Machine-learning estimates, not calculations

the D022 NbGa₃(001)/tetragonal BaSe₃(001) interface was studied in estimated r2SCAN+rVV10 (remark: this method failed a lab check: work of separation), where its work of interfacial separation equals 1.57 J/m^2.